Neural-network predictions.

| formula | method | hole barrier from the film into the substrate [eV] |
|---|---|---|
| monoclinic AlGa$_3$N$_4$ (010) [wurtzite (11-20)]/trigonal CaSb$_2$O$_6$ (10$\bar{1}$2) stack | ML-r2SCAN+rVV10 with HSE06 band edges | 2.53 |
| hexagonal MoS$_2$ (0001)/orthorhombic Ge$_2$ON$_2$ (110) stack | ML-r2SCAN+rVV10 with HSE06 band edges | 1.57 |
| hexagonal ZnO (11$\bar{2}$0)/tetragonal MgSiAs$_2$ (100) stack | ML-r2SCAN+rVV10 with HSE06 band edges | -1.93 |
| orthorhombic LaScO$_3$ (001)/tetragonal BaTiO$_3$ (110) stack, fit 3 | ML-r2SCAN+rVV10 with HSE06 band edges | 0.04 |
| Cmc21 Si2N2O(100) on Fm-3m Li2O(111) | ML-r2SCAN+rVV10 with HSE06 band edges | -2.93 |
| rutile CoF$_2$ (100)/monoclinic BiO$_2$ (11$\bar{1}$) stack | ML-r2SCAN+rVV10 with HSE06 band edges | 0.02 |
| orthorhombic LaYO$_3$ (100)/monoclinic SrBi$_2$O$_4$ (100) stack | ML-r2SCAN+rVV10 with HSE06 band edges | -0.54 |
| orthorhombic Cs$_2$Se$_3$ (010)/cubic BaZrO$_3$ (100) stack | ML-r2SCAN+rVV10 with HSE06 band edges | 1.43 |
| tetragonal BaHI (001)/trigonal SnS$_2$ (0001) stack | ML-r2SCAN+rVV10 with HSE06 band edges | 1.15 |
| cubic BaF$_2$ (111)/rhombohedral MgCN$_2$ (01$\bar{1}$2) stack | ML-r2SCAN+rVV10 with HSE06 band edges | -3.69 |
| brownmillerite Ba$_2$In$_2$O$_5$ (100)/orthorhombic Rb$_2$PtS$_2$ (001) stack | ML-r2SCAN+rVV10 with HSE06 band edges | -0.07 |
| Fm-3m Xe(111) on F-43m GaAs(110) | ML-r2SCAN+rVV10 with HSE06 band edges | -3.05 |